AgYBeF6 (P1) | ML-r2SCAN | formation energy -3.4 eV/atom
MoSi$_{2}$ deposited on O-terminated diamond(110) | ML-r²SCAN with HSE06 band edges (remark: this method failed a lab check) | electron injection barrier 3.1 eV
ZnGa$_{2}$O$_{4}$ (I$\bar{4}$), Li-on-Zn substitution | ML-r²SCAN+rVV10 with HSE06 band edges (remark: further charges may be stable) | ε(0/-) − E$_{v}$ 1.2 eV
interface between a-Ba$_{0.7}$B$_{0.3}$O$_{1.59}$N$_{0.18}$ and GaN | ML-r²SCAN with hybrid band edges (remark: a learned potential made the glass; this method failed a lab check) | conduction-edge offset (Ba$_{0.7}$B$_{0.3}$O$_{1.59}$N$_{0.18}$ relative to GaN) 1.4 eV